Machine-learning estimates, not calculations

wurtzite GaN [P63mc], C on Ga's site next to Y on Ga's site by ML-predicted HSE06 (remark: shallow levels aren't counted) -> ε(+/0) − E_v 3.04 eV
HfO2 [Pca21], F on O's site next to La on Hf's site by surrogate HSE06 -> E_b for E_F = E_v + E_g/2 (energy cost of separating the pair) 0.44 eV